Surrogate-model predictions for known or invented materials.

We ran ML-r2SCAN+rVV10 with HSE06 band edges on substitutional indium on the cadmium site in Mg₂CdSe₃ (Cc) (in the growth that favours it most) (remark: further charges may be stable) and found that its formation energy with Fermi level in mid gap is -0.2 eV. We ran ML-r²SCAN on Fe₂Ag₅Mn₄ (C2/m) and found that its energy of formation is 0.1 eV per atom.